| formula | symmetry | method | remark | result |
|---|---|---|---|---|
| Na2PtO2(011) [Immm] on an YVO4(110) [I41/amd] substrate | - | ML-r²SCAN+rVV10 | this method failed a lab check | ideal work of separation 0.69 J m-2 |
| Ag2Ba3Si4 | C2/m, No. 12 | ML-r2SCAN | - | plasma frequency 2.58 eV |
| Nb3In on O-terminated diamond(001) | - | ML-r2SCAN | - | interfacial energy -4.22 J m-2 |
| CaGe3O9Th | R-3, No. 148 | ML-r2SCAN | - | optical dielectric constant 3.80 |